Properties predicted by machine learning for possibly hypothetical materials (not simulated directly):

Task: estimate the ML-r2SCAN+rVV10 result for monolayer BiOBr on Bi(0001).
Answer: energy per unit area to separate the interface into unrelaxed slabs 0.27 J m⁻²

Q: What does ML-r2SCAN+rVV10 give for a neutral copper monovacancy (VCu) in tetragonal Ga2Co2CuSb2PTe2 (space group I-4m2, tetragonal) (copper-rich environment)?
A: The energy of formation is 0.24 eV.

Task: estimate the ML-r2SCAN+rVV10 result for orthorhombic Al4AgTe7 (space group Pmn2_1, orthorhombic).
Answer: bulk elastic modulus 24.0 GPa

Task: estimate the ML-r2SCAN+rVV10 result for Y(0001)/YF3(111) (remark: this method failed a lab check).
Answer: ideal work of separation 1.21 J m⁻²

Task: estimate the ML-HSE06 hybrid DFT result for monoclinic Sr2OPo (space group C2/m, monoclinic).
Answer: optical permittivity ε_opt 5.27

Q: What does ML-r2SCAN meta-GGA give for orthorhombic Dy6Tb2Si7SO25 (space group Pbcm, orthorhombic) (remark: without LO-TO splitting)?
A: The top zone-centre optical mode is 1093 cm^-1.

Task: estimate the ML-r2SCAN, from the Fermi surface result for Tb2RhIr (space group Fm-3m).
Answer: ⟨ωp⟩ 3.77 eV

Task: estimate the ML-r2SCAN+rVV10 with HSE06 band edges result for a MgGeP2(001)/InVO4(010) heterostructure, lattice match 2.
Answer: valence-band edge of MgGeP2 above that of InVO4 2.59 eV

Q: What does ML-r2SCAN meta-GGA give for cubic Co4CrHf (space group F-43m, cubic)?
A: The bulk elastic modulus is 174 GPa.

Task: estimate the ML-r2SCAN+rVV10 result for amorphous In–Te–Se (32 at.% In, 58 at.% Te and 10 at.% Se) (remark: a learned potential made the glass).
Answer: tensile modulus 25.0 GPa

Task: estimate the ML-HSE06 hybrid DFT result for Na3IO5 (space group P4/nmm).
Answer: optical permittivity ε_opt 2.61

Task: estimate the ML-r2SCAN+rVV10 result for 2L-V2PtSe6 (remark: this method failed a lab check).
Answer: W_sep 0.368 J m⁻²